Surrogate-model predictions

We ran surrogate r²SCAN+rVV10 on R-3m Y2C(10-14) on Fd-3m PrMg2(110) and found that its ideal work of separation (W_sep) is 1.57 J/m2.

When Pm-3m FeRh(110) on Fd-3m YRh2(110) is calculated with surrogate r²SCAN+rVV10, the ideal work of separation (W_sep) is 3.84 J/m2.

We ran surrogate r²SCAN+rVV10 on orthorhombic magnesium germanium nitride (010)/orthorhombic distrontium silicide (001) and found that its ideal work of separation (W_sep) is 1.08 J/m2.

We ran surrogate r²SCAN+rVV10 on CsCl-type NdZn (100)/tetragonal NbPd3 (001) and found that its ideal work of separation (W_sep) is 3.56 J/m2.

We ran surrogate r²SCAN+rVV10 on Fm-3m Au(111) on Fm-3m VN(100) and found that its ideal work of separation (W_sep) is 1.38 J/m2.

When antiperovskite Ti3AlN (110)/cubic vanadium nitride (100) is calculated with surrogate r²SCAN+rVV10, the ideal work of separation (W_sep) is 4.17 J/m2.

When monoclinic tantalum triselenide (10-1)/cubic PtAl (111) is calculated with surrogate r²SCAN+rVV10, the ideal work of separation (W_sep) is 0.86 J/m2.

When zinc aluminate (001) (spinel type) with a rhodium (111) overlayer is calculated with surrogate r²SCAN+rVV10 (remark: this method failed a lab check: a work of adhesion's change between two substrates), the separation work is 1.32 J/m2.